| Crystal | Method | Remark | E_c(second layer) - E_c(first layer) [eV] |
|---|---|---|---|
| Ga0.125In0.875As/Al0.4375In0.5625P, strained to InP (001) | ML-HSE06 + SOC | this method failed a lab check | 0.9 |
| Ga0.3125Al0.6875N/Al0.9375In0.0625N, strained to GaN (0001) | ML-HSE06 + SOC | this method failed a lab check | 0.1 |
| GaAs/ZnTe0.25Se0.75, strained to GaAs (001) | ML-HSE06 + SOC | this method failed a lab check | 0.2 |
| In0.25Ga0.75As0.1875P0.8125/InSb0.4375As0.5625, strained to In0.125Al0.875Sb (001) | ML-HSE06 + SOC | this method failed a lab check | -0.1 |